Machine-learning estimates (not simulated directly)

When Zn2FeSb (space group I4/mmm) is calculated with ML-r²SCAN, the permittivity at 633 nm (ε1) is 5.
When K2LiCo3Se6 (space group #15) (at T = 300 K) is calculated with ML-r²SCAN+rVV10, the isochoric heat capacity is 1.9 MJ/(m³ K).
We ran ML-r²SCAN on GdY3O6 (space group #5) (at T = 300 K) and found that its frequency below which heat is carried (50%) is 55 cm-1.
We ran ML-r²SCAN+rVV10 with HSE06 band edges on a Zn-on-Ag antisite defect in AgZnInS3 (space group #8) (remark: further charges may be stable) and found that its transition level below conduction band (+1/0) is 0.0 eV.
We ran ML-r²SCAN+rVV10 on VHSe2 (space group #160) and found that its hole mass (in the ab plane) is 1.1 m_e.
We ran ML-r²SCAN on RaGd2O4 (space group #62) and found that its hole mass (along c) is 5 m_e.
When Y2RhIrGa4 (space group #164) is calculated with ML-r²SCAN, the bulk over shear modulus is 3.0.
We ran ML-r²SCAN on TiVCu4In2 (space group P4/mmm) and found that its reflectance (550 nm) is 44 %.